Throughout this document, values are a machine-learned model's estimates of what the named functional would produce, not calculations or measurements. Some random noise has been added.

Applied to one Cl atom adsorbed on the sheet with one Mo atom adsorbed on the sheet as its nearest neighbour in monolayer WS2, surrogate HSE06 gives the defect-pair binding energy (all species neutral, positive for attraction) as 3.7 eV.
For the defect-pair binding energy of bulk 2H-WS2 with Mo substituting for W sitting right next to one O atom in an interstitial position (remark: all defects neutral), surrogate HSE06 yields 0.73 eV.
For F on the O sublattice directly beside the Ti monovacancy in anatase TiO2, the surrogate HSE06 neutral-pair binding energy is 4.15 eV.
Surrogate HSE06 pair binding energy for interstitial Ag and one Sc atom in place of a host Zn atom on neighbouring sites in ZnTe (remark: all defects neutral): 0.8 eV.
Property: neutral complex binding energy; system: the Au adatom directly beside the F-on-Mo substitution in monolayer MoTe2; surrogate HSE06 value: 2.9 eV.
Based on surrogate HSE06, the pair binding energy (neutral charge states, negative if unbound) for the Ni_i defect in the first coordination shell of the Hf interstitial in rock-salt MgO is estimated at about 2.2 eV.
